Surrogate-model predictions

4H-SiC in P63mc, complex of Cl at a C site and O at a Si site | estimated HSE06 | binding energy (positive if they attract) (Fermi level at mid-gap): 3.4 eV
m-HfO2, sulfur on the oxygen site next to a carbon interstitial | ML-estimated HSE06 | binding energy of the -3 complex: 0.69 eV